Surrogate-model predictions for real and hypothetical materials (not calculations).

Q: What does ML-HSE06 give for C9H12LiNO3(101) (space group P-1, #2) (from the bulk band edges)?
A: The ionization energy is 6.39 eV.